ML estimates for real and hypothetical materials (not first-principles results)

- magnesium telluride in P6₃mc, #186, Mg_Te: ML-DFT-HSE06 (remark: further charges may be stable) (0/-1) level relative to the valence band maximum 2.75 eV
- AgScSnTe₃ in Cmcm, #63, Sc_Ag: ML-r2SCAN+rVV10 with HSE06 band edges (remark: further charges may be stable) (0/-1) level relative to the valence band maximum 0.78 eV